1. SnSe2 monolayer supported on ZrSiSe: ML-r2SCAN+rVV10 with HSE06 band edges (remark: this method failed a lab check) Φ_Bn 0.21 eV
2. monolayer Bi2Se3 on TiS2: ML-r2SCAN+rVV10 with HSE06 band edges (remark: this method failed a lab check) Φ_Bn 0.35 eV